Surrogate-model predictions

| Compound | Symmetry | Case | Functional | Result |
|---|---|---|---|---|
| silicon | - | Fe on Si's site next to Pt on Si's site | ML-estimated HSE06 | binding energy of the neutral pair 0.89 eV |
| 4H-SiC | - | 1NN complex of P occupying one Si site with Br on the C sublattice | estimated HSE06 | binding energy (positive if they attract) (Br_C(0) + P_Si(+1) → Br_C–P_Si(+1)) 1.03 eV |
| m-HfO2 | - | complex of Ta substituting for Hf and W substituting for Hf | surrogate HSE06 | charge-neutral pair binding energy 0.11 eV |
| HfSiO4 | I41/amd | P_Si-Zr_Hf pair | ML-HSE06 | binding energy (positive if they attract) (P_Si(-1) + Zr_Hf(0) → P_Si–Zr_Hf(-1)) 0.45 eV |
| θ-Al2O3 | - | C_i defect adjacent to Mg at a site normally held by Al | ML-HSE06 | binding energy of the -3 complex -0.73 eV |
| InGaZnO4 | P2/m | vacancy on the Zn sublattice paired with Be at a site normally held by Zn at nearest-neighbour distance, an ordered alloy | ML-HSE06 | binding energy of the complex formed via Be_Zn(0) + v_Zn(+1) → Be_Zn–v_Zn(+1) 0.35 eV |
| HfZrO4 | Pc | Hf vacancy in the first coordination shell of Zr at a site normally held by Hf, an ordered alloy | ML-estimated HSE06 | defect-pair binding energy for Zr_Hf(0) + v_Hf(-2) → Zr_Hf–v_Hf(-2) 0.14 eV |
| α-quartz SiO2 | - | nearest-neighbor pair of an extra, interstitial Be atom and a V_Si vacancy | ML-predicted HSE06 | binding energy of the pair in charge state -2 5.8 eV |
| β-Ga2O3 | - | 1NN complex of the Ni_i defect with P substituting for Ga | ML-HSE06 | binding energy of the 0 complex 0.82 eV |
| α-SnO | P4/nmm | first-neighbour pair formed by a vacancy left by a missing O atom and Be at a site normally held by Sn | estimated HSE06 | pair binding energy (Be_Sn(0) + v_O(0) → Be_Sn–v_O(0)) 0.84 eV |
| cubic GaAs | - | P_As substitutional defect immediately neighbouring one F atom in place of a host As atom | surrogate HSE06 | binding energy for all-neutral constituents 0.34 eV |
| h-BN | P63/mmc | complex of C at a B site and Ti in place of one B atom | estimated HSE06 | binding energy (positive if they attract) (between neutral defects) 0.87 eV |